Estimates, from a fitted model

compound | ML-estimated second-order elastic constant C11 [gigapascals]
Cu0.9Mn0.1 is 170
YAg0.3Si0.7 is 140
Na0.99K0.01F is 100
Na2SeBr6 is 23
RhMoNb is 380
Fe4Na9F20 is 80
LaBi12Ru4 is 120
ReSrH2O4 is 100
Be13ErHo is 250
RhSi5 is 220
barium bromochloride (#129) is 54
GdTaV is 130
V0.25Ta0.75 is 260
La0.3Bi1.7Te3 is 72
B0.25Al0.75N is 420
CrCoNi0.9Au0.1 is 250
ordered Cs0.5Rb0.5Cl is 37
Cu0.9Ag0.1CN (#160) is 18
Al12Ru4Ce is 220
SrClF0.6Br0.4 is 80
CaMg0.24Nb0.76O3 is 230
Cs2TlBiBr6 (Fm-3m) is 35
Gd4As3 (I-43d) is 140
ordered Rb1.5Na0.5WO4 is 55
Fe0.12Ni0.88 is 250
Fe1.74Ni2.26 is 230
Au4Gd3 is 130
Sr3Sb2F16 is 68
LaH0.92I1.8F0.2 is 69
manganese disilicide is 330
Ne0.8Zn0.2 is 5.4
CoKF4 is 100